# Values estimated by a neural network for known or invented materials (not first-principles results)

ML-DFT (r2SCAN) run on Al2O3 with a largely disordered AlZr metal gate (remark: a learned potential made the glass) finished: unrelaxed work of separation = 2.7 J/m²
ML-DFT (r2SCAN) run on IrV on amorphous HfO2 (remark: a learned potential made the glass) finished: unrelaxed work of separation = 3.2 J/m²
ML-DFT (r2SCAN) run on Al2O3 with a crystalline TiMoC2 metal gate, interfacial oxygen 4.5 nm⁻² (remark: a learned potential made the glass) finished: unrelaxed work of separation = 2.3 J/m²
ML-DFT (r2SCAN) run on ZrO2 with a W3Pb metal gate (remark: a learned potential made the glass) finished: unrelaxed work of separation = 0.6 J/m²
ML-DFT (r2SCAN) run on ZrO2 with an AgV metal gate, interfacial oxygen 2 nm⁻² (remark: a learned potential made the glass) finished: unrelaxed work of separation = 2.3 J/m²
ML-DFT (r2SCAN) run on ZrO2 with a Ti3V metal gate (remark: a learned potential made the glass) finished: unrelaxed work of separation = 4.7 J/m²
ML-DFT (r2SCAN) run on HfO2 with a crystalline CaC metal gate, interfacial oxygen 4.5 nm⁻² (remark: a learned potential made the glass) finished: unrelaxed work of separation = 3.1 J/m²
ML-DFT (r2SCAN) run on BiHf on amorphous SiO2 (remark: a learned potential made the glass) finished: unrelaxed work of separation = 0.2 J/m²